Estimates, from a fitted model

# ML-estimated incompressibility [GPa]; ML-estimated linear thermal expansion coefficient [10⁻⁶ K⁻¹]
BaSiSe3 (R-3) is 27.2 17.3
aluminum indium phosphide (AlIn2P3) is 76 4.6
sodium gallium oxide (Na2GaO3) is 63 16.8
PbAl2Se2O8 is 45.4 12.5
hafnium(II) chloride (HfCl2) is 46.2 15.9
ordered Rb0.5Na1.5WO3 is 71 17.7
CaBa2TaO6 is 129 9.2
CrH2 (P6/mmm) is 99 16.4
trigonal P2Fe3S8 (No. 164) is 36.1 13.6
tetragonal AsFeSe4 (No. 141) is 30.6 16.8
Sc0.37Zr0.3F3.63 (Pm-3m) is 25.3 17.2
Sr10(NbO4)6(OH)2 is 93 12.3
CaCoNi intermetallic is 89 15.6
barium rhodium tantalum oxide (Ba4RhTaO8) is 108 11.7
Ba5V3BiSe2S12 is 33.9 15.9
OsRh2 (Pnnm) is 313 6.8
neodymium scandium niobium selenide (Nd2ScNbSe7) is 70 13.7
Lu5.6PdCd7.4 intermetallic is 74 16.2
Ba0.53Pb0.47HfO3 is 151 6.9
Ni0.05Au0.95 intermetallic is 174 15.1
potassium tantalum hydride (KTaH6) is 21.8 30.0
Al8Fe4Bi2Pt2O25 is 194 6.5
europium zinc cadmium antimonide (Eu3ZnCd2Sb4) is 41.0 15.4
SrIn4 intermetallic is 39.6 20.5